# Surrogate-model predictions (not calculations)

ML-r2SCAN with hybrid band edges run on a-Si2Ta2O9 in contact with gallium nitride (remark: a learned potential made the glass; this method failed a lab check) finished: electron barrier = 1.89 eV
ML-r2SCAN with hybrid band edges run on a-Ti0.6Sr0.4O1.6 in contact with ML molybdenum disulfide (remark: a learned potential made the glass; this method failed a lab check) finished: electron barrier = 2.60 eV
ML-r2SCAN with hybrid band edges run on a-Tm0.9Nb0.1O1.6 in contact with gallium arsenide (remark: a learned potential made the glass; this method failed a lab check; 4f levels left out) finished: electron barrier = 1.80 eV
ML-r2SCAN with hybrid band edges run on a-Ta0.6Ge0.4O2.3 in contact with 3C-SiC (remark: a learned potential made the glass; this method failed a lab check) finished: electron barrier = 1.51 eV
ML-r2SCAN with hybrid band edges run on a-Ho2O3 in contact with InGaP2 (remark: a learned potential made the glass; this method failed a lab check; 4f levels left out) finished: electron barrier = 1.55 eV
ML-r2SCAN with hybrid band edges, after melting in r2SCAN run on a-Ba0.7Hf0.3O1.3 in contact with silicon (remark: this method failed a lab check) finished: electron barrier = 1.22 eV
ML-r2SCAN with hybrid band edges run on amorphous Tb0.9Zn0.1O1.45 on Ge (remark: a learned potential made the glass; this method failed a lab check; 4f levels left out) finished: electron barrier = 2.27 eV
ML-r2SCAN with hybrid band edges run on a-Hf0.8Si0.2O1.6 in contact with ML molybdenum disulfide (remark: a learned potential made the glass; this method failed a lab check) finished: electron barrier = 2.47 eV
ML-r2SCAN with hybrid band edges run on a-Sr0.5Nb0.5O1.5N0.17 in contact with gallium nitride (remark: a learned potential made the glass; this method failed a lab check) finished: electron barrier = 1.44 eV
ML-r2SCAN with hybrid band edges run on a-Y2O3 in contact with ML molybdenum disulfide (remark: a learned potential made the glass; this method failed a lab check) finished: electron barrier = 3.39 eV
ML-r2SCAN with hybrid band edges run on amorphous Ca0.7Al0.3O1.15 on 4H-SiC (remark: a learned potential made the glass; this method failed a lab check) finished: electron barrier = 0.08 eV
ML-r2SCAN with hybrid band edges run on a-Si0.6Ti0.4O1.71N0.19 in contact with 4H-SiC (remark: a learned potential made the glass; this method failed a lab check) finished: electron barrier = 0.75 eV
ML-r2SCAN with hybrid band edges run on a-Si0.8Ca0.2O1.8 in contact with gallium nitride (remark: a learned potential made the glass; this method failed a lab check) finished: electron barrier = 3.57 eV
ML-r2SCAN with hybrid band edges run on amorphous Mg0.9Ge0.1O1.1 on GaN (remark: a learned potential made the glass; this method failed a lab check) finished: electron barrier = 0.95 eV
ML-r2SCAN with hybrid band edges run on a-Mg2Pr2O5 in contact with 4H-SiC (remark: a learned potential made the glass; this method failed a lab check; 4f levels left out) finished: electron barrier = 0.03 eV
ML-r2SCAN with hybrid band edges run on a-Sr0.7Ti0.3O1.3 in contact with silicon (remark: a learned potential made the glass; this method failed a lab check) finished: electron barrier = 1.35 eV